Machine-learning estimates, not calculations

ML-estimated DFT (r2SCAN) gives migration of the rhenium interstitial in zinc-blende aluminum arsenide (singly negative) a migration barrier of 1.35 eV.
ML-predicted hybrid DFT (HSE06) gives a vanadium interstitial defect paired with hafnium-site strontium in polar orthorhombic hafnia (space group #29) a binding energy (positive if they attract) (Sr_Hf(-2) + vanadium_i(+3) → Sr_Hf–vanadium_i(+1)) of 1.55 eV.
estimated hybrid DFT (HSE06) gives tellurium-site silicon paired with cadmium-site sodium in zinc-blende cadmium telluride (remark: shallow levels aren't counted) a transition level below conduction band (-1/-3) of 0.26 eV.
ML-predicted hybrid DFT (HSE06) predicts that aluminum-site tin paired with aluminum-site lithium in wurtzite aluminum nitride (space group #186) has a binding energy (positive if they attract) (Li_Al(-1) + Sn_Al(+1) → Li_Al–Sn_Al(0)) of 0.74 eV.
surrogate hybrid DFT (HSE06) predicts that a lithium interstitial defect paired with substitutional phosphorus in diamond cubic silicon (space group #227) has a binding energy (positive if they attract) (P_Si(+1) + Li_i(+1) → P_Si–Li_i(+2)) of -0.55 eV.
estimated hybrid DFT (HSE06) predicts that indium-site yttrium paired with indium-site aluminum in IGZO (InGaZnO4) (space group #10) (atomically ordered alloy) has a binding energy (positive if they attract) (Al_In(0) + Y_In(0) → Al_In–Y_In(0)) of 0.09 eV.
ML-hybrid DFT (HSE06) gives boron-site yttrium paired with boron-site titanium in cubic boron arsenide a binding energy (positive if they attract) (between neutral defects) of 0.11 eV.
ML-predicted hybrid DFT (HSE06) predicts that silicon-site manganese paired with silicon-site beryllium in beta-silicon nitride (space group #176) has a binding energy (positive if they attract) (Be_Si(0) + Mn_Si(+1) → Be_Si–Mn_Si(+1)) of 0.65 eV.
ML-estimated hybrid DFT (HSE06) predicts that a manganese interstitial defect paired with a potassium interstitial defect in monoclinic zirconium dioxide (space group #14) has a binding energy (positive if they attract) (K_i(+1) + Mn_i(+2) → K_i–Mn_i(+3)) of -0.22 eV.
surrogate hybrid DFT (HSE06) predicts that a fluorine interstitial defect paired with silicon-site germanium in 3C-silicon carbide (remark: shallow levels aren't counted) has a transition level above valence band (+1/-1) of 0.78 eV.
ML-estimated hybrid DFT (HSE06) gives migration of the strontium interstitial in garnet YAG (doubly positive) a migration barrier of 0.92 eV.
ML-predicted DFT (r2SCAN) predicts that diffusion of arsenic-site fluorine via arsenic vacancies in zinc-blende gallium arsenide (singly positive) has a migration barrier of 2.42 eV.
estimated hybrid DFT (HSE06) gives an oxygen-site vacancy paired with aluminum-site boron in theta-aluminum oxide (remark: shallow levels aren't counted) a transition level above valence band (+2/0) of 3.83 eV.
surrogate DFT (r2SCAN) predicts that diffusion of beryllium-site titanium via beryllium vacancies in wurtzite beryllium oxide (net charge 0) has a migration barrier of 2.4 eV.
surrogate hybrid DFT (HSE06) gives zirconium-site silicon paired with oxygen-site carbon in ordered Hf0.5Zr0.5O2 (space group #7) (atomically ordered alloy) (remark: shallow levels aren't counted) a transition level above valence band (+6/+4) of 2.23 eV.
ML-predicted hybrid DFT (HSE06) gives cerium-site lanthanum paired with cerium-site beryllium in ceria (cerium dioxide) (space group #225) (remark: shallow levels aren't counted) a transition level below conduction band (+1/0) of 2.75 eV.